Estimates, from a fitted model

# ML-estimated atomic volume [Å³ per atom]; ML-estimated formation enthalpy [eV per atom]; ML-estimated shear modulus G [gigapascals]; ML-estimated room-temperature thermal conductivity [W/(m K)]
NdZnGe, 22, -0.75, 52, 10.1
CaCo6As4, 13.8, -0.41, 70, 3.65
Ba₀.₉₅Au₀.₀₅Sn₂ (P3̄m1), 34, -0.61, 18.9, 3.42
AlNaGe₂O₆, 10.9, -2.4, 67, 5.4
PtLi₂Sb₄O₁₂, 11.3, -1.6, 75, 6.8
Rb6Tl2B3, 41, 0.04, 5.6, 2.02
H₄C₉S₂IN₃, 13.8, 0.19, 5.9, 2.98
In₂K₄Ge₈O₂₁, 14.5, -2.0, 34.4, 2.39
Al₂Li₂B₂O₇ (P3̄1c), 10.2, -3.0, 51, 3.68
InSm₄SbS₉, 23, -1.7, 29.8, 0.67
InNiSe (P2₁3), 18.3, -0.39, 36.9, 14.8
Ni₃Cr₄P₆O₂₄, 10.7, -2.3, 74, 5.3
InSc₂Nd, 26, -0.43, 28.8, 10.2
FeCo6Sb2, 13.1, -0.06, 52, 13.2
SrSn2H2O4, 15.7, -1.7, 18.1, 1.64
Fe₂H₅Ge₂SN₅O₅, 11.9, -0.68, 22.3, 3.20
Sr₀.₉₉Ca₀.₀₁HfO₃, 13.6, -3.7, 98, 4.68
GeAs0.96O0.04, 23, -0.11, 25.5, 6.8
Mn₄MgGe₅O₁₅ (P1̄), 11.9, -2.1, 56, 3.64
La₃CBr₅, 31, -1.9, 14.3, 1.01
RbYbBr3, 36, -2.2, 10.1, 0.71
FeInTb₃S₇, 21, -1.7, 30.1, 1.16
Ta₂CdSrP₂O₁₂, 13.4, -2.8, 51, 1.78
As3Ca5FS12, 23, -1.3, 18.8, 1.14